Machine-learned estimates follow: all values approximate what the named method would give, and none is a calculation or measurement. Some random noise has been added.

If ML-estimated r2SCAN+rVV10 is used for a layer of Fe(110) on a substrate of rock salt-type HfC(001) with Si at a dose of 5.3e14 cm^-2 sandwiched between them (remark: this method has passed no lab check, and failed one on pairs that react), the resulting work of separation (relaxed separated slabs minus the joined interface, per unit area, with the impurity on its preferred side) is 2.6 J/m2.
Evaluating the relaxed interfacial work of separation for Au(111)/Ta-ended ε-Fe2N-type Ta2N(0001) with a sheet density of 5.2e14 Al atoms per cm² between film and substrate (remark: this method has passed no lab check, and failed one on pairs that react) with ML-estimated r2SCAN+rVV10 gives about 3.55 J/m2.
For Cu(001) on W2C(111) (ζ-Fe2N structure) with 0.25 ML of Cl where the two meet (remark: this method has passed no lab check, and failed one on pairs that react), the work of adhesion (energy per area to part the interface into relaxed surfaces, leaving the impurity where the energy is lower) at the ML-estimated r2SCAN+rVV10 level of theory is 1.0 J/m2.
Entry for the Ag(111)-on-rock salt-type TiN(110) interface carrying 11.2 atoms/nm² of H (remark: this method has passed no lab check, and failed one on pairs that react): ML-estimated r2SCAN+rVV10 interfacial work of separation = about 1.2 J/m².
In this work, the work of separation after relaxation for the Ir(111)-on-Nb2O5(110) (B-type pentoxide structure) interface carrying a sheet density of 6.8e14 F atoms per cm² (remark: this method failed a lab check: a work of adhesion's change between two substrates) at the ML-estimated r2SCAN+rVV10 level is 1.3 J/m2.
System: the V(110)/X1 oxyorthosilicate-type La2SiO5(-101) junction incorporating 2.8 atoms of B per square nanometre (remark: this method failed a lab check: a work of adhesion's change between two substrates); functional: ML-estimated r2SCAN+rVV10; relaxed work of separation (cost per unit area of detaching the film, with the impurity on the more favourable face): about 1.60 J/m2.
The table lists the ML-estimated r2SCAN work of separation (relaxed, with the impurity staying on whichever surface gives the lower energy) for Pt(111)/baddeleyite-type HfO2(001) with 1.3e15 S atoms per square centimetre between film and substrate (remark: not checked against measurements) as 0.3 J/m².
With the ML-estimated r2SCAN functional, the impurity-modified work of separation for Ag(111) on scheelite-type CaMoO4(112) with 0.86 ML of S trapped beneath the film (remark: not checked against measurements) works out to about 0.1 J/m2.
ML-estimated r2SCAN+rVV10 predicts the work of separation (relaxed, with the impurity staying on whichever surface gives the lower energy) for the Cu3Au(111)/rock salt-type SrO(001) junction incorporating 11.4 atoms/nm² of P (remark: this method failed a lab check: a work of adhesion's change between two substrates) to be about 1.1 J/m2.
Within the ML-estimated r2SCAN approximation, the work of separation (relaxed separated slabs minus the joined interface, per unit area, with the impurity on its preferred side) for an overlayer of TiAl(101) on Al-ended Ti2AlN(0001) (211 MAX structure) with 1.2e15 atoms/cm² of Al at the buried interface (remark: not checked against measurements) takes the value about 2.04 J/m2.
Applied to Au(001) on bixbyite-type Sc2O3(110) with F at an areal density of 10.3 nm^-2 where the two meet (remark: not checked against measurements), ML-estimated r2SCAN gives the relaxed separation work (lower of the values for leaving the impurity on the film or on the substrate) as 1.4 J/m2.
The short answer is that the ML-estimated r2SCAN+rVV10 relaxed separation work for an interface holding Al at an areal density of 9.0 nm^-2 between Rh(111) and YF3(010) (β-YF3 structure) (remark: this method failed a lab check: a work of adhesion's change between two substrates) is 0.40 J/m².
